Machine-learning estimates, not calculations

We ran ML-predicted HSE06 hybrid DFT on a defect pair of carbon on the silicon site and tellurium on the silicon site (C_Si–Te_Si) in 4H-carborundum and found that its binding energy (positive if they attract) (C_Si(0) + Te_Si(+2) → C_Si–Te_Si(+2)) is 0.18 eV.

We ran ML-estimated HSE06 hybrid DFT on a defect pair of sulfur on the oxygen site and sulfur on the oxygen site (S_O–S_O) in bixbyite indium sesquioxide (Ia3̄) and found that its binding energy (positive if they attract) (S_O(0) + S_O(0) → S_O–S_O(0)) is 0.21 eV.

When a defect pair of nickel on the hafnium site and an interstitial sodium atom (Ni_Hf–Naᵢ) in polar orthorhombic hafnium dioxide (Pca2₁) is calculated with ML-predicted HSE06 hybrid DFT, the binding energy (positive if they attract) (Ni_Hf(-2) + Na_i(+1) → Ni_Hf–Na_i(-1)) is 1.05 eV.

When Ag on Ga's site next to Zn on Ga's site in wurtzite GaN (P63mc) is calculated with ML-predicted HSE06 hybrid DFT, the binding energy (positive if they attract) (Fermi level at mid-gap) is -0.22 eV.

We ran ML-HSE06 hybrid DFT on Mg on Al's site next to P on Al's site in theta-Al2O3 (C2/m) and found that its binding energy (positive if they attract) (between neutral defects) is 4.23 eV.